Compound; Symmetry; Functional; SOC-corrected cohesive energy [eV atom⁻¹]
Au2Pt3In; Pmc2_1; ML-r2SCAN; 4.3
La2Cu7KO7; P2_1/c; ML-r2SCAN; 4.8
Ga2NiTe4; P1; ML-r2SCAN+rVV10; 3.1
In3AuPd5; P6_3/mcm; ML-r2SCAN; 3.9
Pd2La2GeSb; P-6m2; ML-r2SCAN; 4.8
Ga4PdIr3La2; Cm; ML-r2SCAN; 5.0
Ag2IrY6; P-62m; ML-r2SCAN; 4.5
Ni8Ta3Ti; P6/mmm; ML-r2SCAN; 5.7
Mo6VNb5; Immm; ML-r2SCAN; 6.0
Ca2Zn12Al5; R-3m; ML-r2SCAN; 2.3
RhFeB3; Cmcm; ML-r2SCAN; 5.9
NiAsSb; Cm; ML-r2SCAN; 3.5
WPTe; Immm; ML-r2SCAN; 4.5
PbV2Sc3LuO12; C2/c; ML-r2SCAN; 6.4
ZnAu2F8; C2/m; ML-r2SCAN+rVV10; 3.0
Mg3AlBa; I4mm; ML-r2SCAN; 2.2